# Learned estimates of DFT results for possibly hypothetical materials (not simulated directly)

When Se6H4Bi2O (P21/c) is calculated with ML-r²SCAN+rVV10, the hole mass is 1.4 m_e.

We ran ML-r²SCAN+U on CoPO4·H2O (C2/c) and found that its hole mass is 4 m_e.

When C9H13ClNSi2P (P-1) is calculated with ML-r²SCAN+rVV10, the hole mass is 8 m_e.

We ran ML-r²SCAN+U on Cu2GeO4 (C2/c) and found that its hole mass is 5 m_e.

We ran ML-r²SCAN+rVV10 on ordered Zn0.25Cd0.75AgBSe3 (Cc) and found that its hole mass is 1.3 m_e.

When La2Sn2TeO6 (P1) is calculated with ML-r²SCAN+U, the hole mass is 1.2 m_e.

We ran ML-DFT-r2SCAN on KSc2OsO6 (P21/c) and found that its hole mass is 6 m_e.

We ran ML-r²SCAN+rVV10 on Na32H26Mn2N4O10 (I41/amd) and found that its hole mass is 22 m_e.